Zr<sub>2</sub>MnAgTe<sub>7</sub> [P2<sub>1</sub>/m] by ML-r2SCAN+rVV10 -> formation energy -0.67 eV/atom